Machine-learning estimates, not calculations

* P-3m1 Nd2O2Se(0001) on R-3m NaErS2(0001): estimated r2SCAN+rVV10 ideal work of separation (W$_{sep}$) 0.53 J/m²
* SnTe(111) (Fm$\bar{3}$m) on WSe$_2$(0001) (P6$_3$/mmc): estimated r2SCAN+rVV10 ideal work of separation (W$_{sep}$) 0.27 J/m²
* P-6m2 WN(10-10) on F-43m SiC(100): estimated r2SCAN+rVV10 (remark: this method failed a lab check: work of separation) ideal work of separation (W$_{sep}$) 2.86 J/m²
* P-6m2 NbN(10-10) on P63/mmc YSF(0001): estimated r2SCAN+rVV10 (remark: this method failed a lab check: work of separation) ideal work of separation (W$_{sep}$) 0.64 J/m²
* Im-3m Nb(100) on Cmcm ZrSi(010): estimated r2SCAN+rVV10 ideal work of separation (W$_{sep}$) 3.51 J/m²
* Mo$_2$N(101) with a Zr(0001) overlayer: estimated r2SCAN+rVV10 (remark: this method has passed no lab check, and failed one on pairs that react) separation work 4.76 J/m²
* Ti$_5$Se$_4$(110) (I4/m) on InP(110) (F$\bar{4}$3m): estimated r2SCAN+rVV10 (remark: this method failed a lab check: work of separation) ideal work of separation (W$_{sep}$) 0.63 J/m²
* R-3m Sb2Te3(0001) on Pbca ZnSb(001): estimated r2SCAN+rVV10 ideal work of separation (W$_{sep}$) 0.23 J/m²
* Pt$_2$Si(100) (I4/mmm) on Ga$_4$GeO$_8$(20$\bar{1}$) (C2/m): estimated r2SCAN+rVV10 (remark: this method failed a lab check: work of separation) ideal work of separation (W$_{sep}$) 0.59 J/m²
* P21/m TaSe3(001) on Pm-3m Ca3SnO(110): estimated r2SCAN+rVV10 (remark: this method failed a lab check: work of separation) ideal work of separation (W$_{sep}$) 1.38 J/m²
* PdCoO$_2$(01$\bar{1}$2) (R$\bar{3}$m) on IrO$_2$(100) (P4$_2$/mnm): estimated r2SCAN+rVV10 ideal work of separation (W$_{sep}$) 2.08 J/m²
* ScGe$_2$(021) (Cmcm) on Ag$_2$SO$_4$(011) (Fddd): estimated r2SCAN+rVV10 (remark: this method failed a lab check: work of separation) ideal work of separation (W$_{sep}$) 1.38 J/m²
* P4/mmm CoPt(001) on P-3m1 ZrSe2(0001): estimated r2SCAN+rVV10 (remark: this method failed a lab check: work of separation) ideal work of separation (W$_{sep}$) 1.43 J/m²
* Fm-3m Ac(111) on Fm-3m Ar(111): estimated r2SCAN+rVV10 (remark: this method failed a lab check: work of separation) ideal work of separation (W$_{sep}$) 0.09 J/m²
* LaS(100) (Fm$\bar{3}$m) on Mo$_2$N(100) (I4$_1$/amd): estimated r2SCAN+rVV10 ideal work of separation (W$_{sep}$) 1.69 J/m²
* I4/mmm In(001) on P21/m TiS3(10-1): estimated r2SCAN+rVV10 (remark: this method failed a lab check: work of separation) ideal work of separation (W$_{sep}$) 0.54 J/m²
* P4/nmm HfSiS(001) on P42/mnm RuIn3(101): estimated r2SCAN+rVV10 (remark: this method failed a lab check: work of separation) ideal work of separation (W$_{sep}$) 0.83 J/m²
* Ni$_2$In$_3$(01$\bar{1}$1) (P$\bar{3}$m1) on Dy(10$\bar{1}$0) (P6$_3$/mmc): estimated r2SCAN+rVV10 ideal work of separation (W$_{sep}$) 2.49 J/m²
* ZnAl$_2$O$_4$(110) (Fd$\bar{3}$m) on NbFeSb(110) (F$\bar{4}$3m): estimated r2SCAN+rVV10 ideal work of separation (W$_{sep}$) 2.06 J/m²
* MoB$_2$(10$\bar{1}$4) (R$\bar{3}$m) on CaH$_2$(011) (Pnma): estimated r2SCAN+rVV10 (remark: this method failed a lab check: work of separation) ideal work of separation (W$_{sep}$) 1.73 J/m²
* SiC(110) (F$\bar{4}$3m) on ZnRh$_2$O$_4$(110) (Fd$\bar{3}$m): estimated r2SCAN+rVV10 ideal work of separation (W$_{sep}$) 3.54 J/m²
* CuSe$_2$(010) (Pnnm) on ThGe(100) (Fm$\bar{3}$m): estimated r2SCAN+rVV10 ideal work of separation (W$_{sep}$) 1.61 J/m²
* Fm-3m YH2(111) on Fm-3m LuS(100): estimated r2SCAN+rVV10 ideal work of separation (W$_{sep}$) 0.95 J/m²
* TiAl-terminated Ti$_3$AlC(111) with an Ag(111) overlayer: estimated r2SCAN+rVV10 (remark: this method has passed no lab check, and failed one on pairs that react) separation work 2.82 J/m²